Calculated results with some random noise added

## monoclinic HfO2 (P21/c), Y-on-Hf substitution paired with Mg substituting for Hf at nearest-neighbour distance
approximate HSE06 results
remark: the host may rearrange around Mg_Hf(+1)
charge-conserving binding energy for Mg_Hf(+1) + Y_Hf(-1) → Mg_Hf–Y_Hf(0): 1.13 eV

## 4H-SiC, Cl on C's site next to N on C's site
approximate HSE06 results
energy gain upon Cl_C(-1) + N_C(+1) → Cl_C–N_C(0): 0.6 eV

## Hf0.5Zr0.5O2 in hafnia's polar orthorhombic form, with Hf and Zr in alternate (001) planes, Ga at a site normally held by Hf with C on the O sublattice as its nearest neighbour
approximate HSE06 results
stabilization energy of the pair in C_O(-2) + Ga_Hf(-1) → C_O–Ga_Hf(-3): 0.47 eV

## cubic GaAs, Zn_Ga-Zn_Ga pair
approximate HSE06 results
complex binding energy with E_F at mid-gap: -0.46 eV

## wurtzite GaN, Cd on Ga's site next to a vacancy of Ga
approximate HSE06 results
remark: Cd_Ga–v_Ga(0) can rearrange into a lower defect; the host may rearrange around Cd_Ga–v_Ga(0); Cd_Ga–v_Ga can rearrange into a lower defect
reaction energy gain for Cd_Ga(-1) + v_Ga(+1) → Cd_Ga–v_Ga(0): 0.65 eV

## quartz (SiO2) (P3221), one O atom in an interstitial position with the S_O substitutional defect as its nearest neighbour
approximate HSE06 results
binding energy (positive if they attract) (Fermi level at the conduction band's bottom): 0.69 eV

## β-Ga2O3, nearest-neighbour pair of the C_O substitutional defect and Ge at a site normally held by Ga
approximate HSE06 results
binding energy (positive if they attract) (C_O(-2) + Ge_Ga(+1) → C_O–Ge_Ga(-1)): 1.61 eV

## silicon, nearest-neighbour configuration of substitutional As on the Si site and one Sb atom in place of a host Si atom
approximate HSE06 results
binding energy for As_Si(+1) + Sb_Si(+1) + e⁻ → As_Si–Sb_Si(+1): -0.4 eV